Learned estimates of DFT results for materials that may not exist (not calculations).

Calculations on the junction between NaTaxSb1−xO3 (x = 0.75) and SrHfO3, pseudomorphic on LaAlO3(001) with an ML model of a dielectric-dependent hybrid+SOC (remark: this method failed a lab check) yield a VBO (first layer relative to the second layer) of -0.30 eV. Calculations on the junction between β-Al0.25In0.5Ga1.25O3 and β-(InxGa1−x)2O3 (x = 0.125), pseudomorphic on β-Al0.5Ga1.5O3(−201) with an ML model of a dielectric-dependent hybrid+SOC (remark: this method failed a lab check) yield a VBO (first layer relative to the second layer) of 0.25 eV. Calculations on the junction between BaxSr1−xZrO3 (x = 0.5) and SrxPb1−xZrO3 (x = 0.5), pseudomorphic on LaAl0.75In0.25O3(001) with an ML model of a dielectric-dependent hybrid+SOC (remark: this method failed a lab check) yield a VBO (first layer relative to the second layer) of -1.38 eV. With an ML model of a dielectric-dependent hybrid+SOC, we obtain for the junction between CaSnO3 and BaxPb1−xTiO3 (x = 0.5), pseudomorphic on KSbO3(001) (remark: this method failed a lab check) a VBO (first layer relative to the second layer) of -1.69 eV. Calculations on KNbO3/La0.5Y0.5Sc0.5In0.5O3 on K0.5Ag0.5NbO3(001) with an ML model of a dielectric-dependent hybrid+SOC (remark: this method failed a lab check) yield a VBO (first layer relative to the second layer) of 0.15 eV. Calculations on the junction between NaTaO3 and LaAlxLu1−xO3 (x = 0.75), pseudomorphic on SrTiO3(001) with an ML model of a dielectric-dependent hybrid+SOC (remark: this method failed a lab check) yield a VBO (first layer relative to the second layer) of -0.50 eV. With an ML model of a dielectric-dependent hybrid+SOC, we obtain for the junction between β-AlInxGa1−xO3 (x = 0.25) and β-Al1.25In0.25Ga0.5O3, pseudomorphic on β-AlGaO3(−201) (remark: this method failed a lab check) a VBO (first layer relative to the second layer) of 0.07 eV. Calculations on the junction between PbHfO3 and SrHfxSn1−xO3 (x = 0.75), pseudomorphic on PbHfO3(001) with an ML model of a dielectric-dependent hybrid+SOC (remark: this method failed a lab check) yield a VBO (first layer relative to the second layer) of 1.33 eV. With an ML model of a dielectric-dependent hybrid+SOC, we obtain for the junction between SrxPb1−xHfO3 (x = 0.5) and YInxLu1−xO3 (x = 0.75), pseudomorphic on SrZr0.75Sn0.25O3(001) (remark: this method failed a lab check) a VBO (first layer relative to the second layer) of 0.46 eV. Calculations on the junction between PbTiO3 and LaxY1−xScO3 (x = 0.5), pseudomorphic on LaGaO3(001) with an ML model of a dielectric-dependent hybrid+SOC (remark: this method failed a lab check) yield a VBO (first layer relative to the second layer) of 1.10 eV. Calculations on the junction between LaxBi1−xScO3 (x = 0.5) and KTaxSb1−xO3 (x = 0.5), pseudomorphic on BaTiO3(001) with an ML model of a dielectric-dependent hybrid+SOC (remark: this method failed a lab check) yield a VBO (first layer relative to the second layer) of 1.31 eV. With an ML model of a dielectric-dependent hybrid+SOC, we obtain for KNb0.75Sb0.25O3/LaScO3 on PrScO3(001) (remark: this method failed a lab check) a VBO (first layer relative to the second layer) of -0.06 eV. With an ML model of a dielectric-dependent hybrid+SOC, we obtain for the junction between LaScO3 and SrxPb1−xTiO3 (x = 0.5), pseudomorphic on SrSnO3(001) (remark: this method failed a lab check) a VBO (first layer relative to the second layer) of -0.95 eV. Calculations on the junction between PbHfxSn1−xO3 (x = 0.25) and KTaxSb1−xO3 (x = 0.5), pseudomorphic on GdScO3(001) with an ML model of a dielectric-dependent hybrid+SOC (remark: this method failed a lab check) yield a VBO (first layer relative to the second layer) of 1.07 eV. Calculations on the junction between KxNa1−xNbO3 (x = 0.5) and BaZrxGe1−xO3 (x = 0.5), pseudomorphic on NdScO3(001) with an ML model of a dielectric-dependent hybrid+SOC (remark: this method failed a lab check) yield a VBO (first layer relative to the second layer) of 0.36 eV. Calculations on the junction between β-Ga2O3 and β-Al0.25In0.5Ga1.25O3, pseudomorphic on β-Ga2O3(−201) with an ML model of a dielectric-dependent hybrid+SOC (remark: this method failed a lab check) yield a VBO (first layer relative to the second layer) of -0.38 eV.